ordered K0.75Li0.25YCuO3 (P-1, triclinic) was studied in ML-r²SCAN+U, where its mean electron mass equals 3.7 m_e.